Properties predicted by machine learning (not calculations)

ML-r²SCAN+rVV10 with HSE06 band edges run on Ibam Ba2ZnSb2(010)/P-1 CaGe2O5(10-1) junction finished: VBM of Ba2ZnSb2 relative to CaGe2O5 = 3.47 eV
ML-r2SCAN run on Au(K) alloy at 450 K finished: GB segregation free energy = -1.02 eV